Read every value below as a machine-learned estimate of what the stated method would give, not as a calculation or measurement. Some random noise has been added.

The ML-HSE06 data give the pair dissociation energy (energy needed to split the neutral pair into isolated neutral defects) for the nearest-neighbour configuration of interstitial Fe and substitutional Mo on the Si site in silicon as 1.9 eV.
If you need the association energy (energy released on pairing, with all species neutral) for a complex of substitutional Y on the Si site and the Bi_Si substitutional defect at nearest-neighbour separation in Si (Fd-3m), ML-HSE06 gives 2.6 eV.
ML-HSE06 predicts the binding energy (drop in energy from two distant neutral defects to one neutral pair) for a complex of Pd at an interstitial site and Nb on the Si sublattice at nearest-neighbour separation in SiGe, ordered as zinc blende (the real alloy is random) to be 0.70 eV.
The ML-HSE06 value of the sequential binding energy (energy with which the preformed neutral cluster holds one further neutral interstitial) for Si containing S at an interstitial site attached to the vacancy-dopant cluster S3V is about 2.7 eV.
In this work, the pair binding strength (energy by which the neutral pair lies below its separate neutral constituents) for Be occupying one Ge site and substitutional Ru on the Si site on neighbouring sites in SiGe (F-43m) at the ML-HSE06 level is 0.61 eV.
The ML-HSE06 prediction for the neutral-state binding energy of SiGe, ordered as zinc blende (the real alloy is random) with interstitial Zn sitting right next to Ag substituting for Ge is 1.72 eV.
The ML-HSE06 value of the neutral binding energy (referenced to the two isolated neutral defects, positive if pairing is favoured) for the nearest-neighbour pair of the Nb interstitial and substitutional Al in Si (Fd-3m) is about 1.6 eV.
ML-HSE06 | substitutional C on the Si site directly beside a single Mo atom replacing Si in silicon | binding energy (energy released when two neutral defects form a neutral pair) | 1.0 eV
Checked the ML-HSE06 binding energy (neutral pair relative to its separate neutral parts, positive if bound) for germanium with the Cd-on-Ge substitution sitting right next to a single Cl atom replacing Ge and got 1.95 eV.
Checked the ML-HSE06 binding energy (drop in energy from two distant neutral defects to one neutral pair) for the 1NN complex of an interstitial Hf atom with substitutional Li on the Ge site in SiGe, ordered as zinc blende (the real alloy is random) and got 2.85 eV.
Checked the ML-HSE06 defect-defect binding energy for Ge (Fd-3m) containing substitutional Zr on the Ge site and an extra Cl atom between lattice sites as nearest neighbours (remark: all defects neutral) and got 2.1 eV.
System: substitutional Re with a single Cd atom replacing Si as its nearest neighbour in Si (Fd-3m); functional: ML-HSE06; binding energy (separated minus paired, all defects neutral): 0.3 eV.
The ML-HSE06 prediction for the pairwise binding energy of a substitutional Mo atom and a single Pt interstitial on neighbouring sites in Ge (Fd-3m) (remark: all defects neutral) is about 2.0 eV.
For a vacant site bordered by one Be and one Se in substitutional positions in Ge (Fd-3m) (remark: all defects neutral), we find the ML-HSE06 overall binding energy to be 3.2 eV.
